compound, space group, case, theory, remark, (0/−1) acceptor level above the valence band [eV]
copper indium disulfide, P-4m2, antisite In on the S sublattice, ML-HSE06 hybrid DFT, further charges may be stable, 1.23
HgCd2Te2Se, Cmc2_1, Li substitutional on Hg, ML-DD-RSH-CAM, further charges may be stable, 0.01